Task: estimate the ML-r2SCAN+rVV10 result for Ta9NbSeHg3 [P4mm, #99].
Answer: G-modulus 42.9 GPa

Task: estimate the ML-DFT-r2SCAN result for Cr4B2WO12 [P4/mmm, #123].
Answer: G-modulus 126 GPa

Task: estimate the ML-r2SCAN+rVV10 result for Ca3I5 [P-3m1, #164].
Answer: G-modulus 8.5 GPa

Q: What does ML-DFT-r2SCAN give for Nb2Sc2V [C2/m, #12]?
A: The G-modulus is 33.6 GPa.